Machine-learning estimates, not calculations

Compound; Functional; Remark; Result
SrO (100) on top of Sb2Te2Se (0001); surrogate r²SCAN+rVV10; -; work of separation per unit area 0.39 J m-2
Ti2AlN (10-10) on top of NiF2 (110); surrogate r²SCAN+rVV10; this method failed a lab check: work of separation; work of separation per unit area 1.23 J m-2
P63/mcm Nb5N6(0001) on Fm-3m Th(111); surrogate r²SCAN+rVV10; -; work of separation per unit area 2.65 J m-2
LaMg2 (100) on top of CuScS2 (11-20); surrogate r²SCAN+rVV10; this method failed a lab check: work of separation; work of separation per unit area 1.82 J m-2
Ce (001) on B-type pentoxide-structured Ta2O5 (110); surrogate r²SCAN+rVV10; this method failed a lab check: a work of adhesion's change between two substrates; interface separation energy 2.3 J m-2
Im-3m W(100) on Pnma CuSbS2(001); surrogate r²SCAN+rVV10; this method failed a lab check: work of separation; work of separation per unit area 3.12 J m-2
fcc Co (100) on top of CaWO4 (001); surrogate r²SCAN+rVV10; this method failed a lab check: work of separation; work of separation per unit area 1.12 J m-2
Pm-3m ScAl3(111) on P63/mmc V2AlC(0001); surrogate r²SCAN+rVV10; -; work of separation per unit area 4.53 J m-2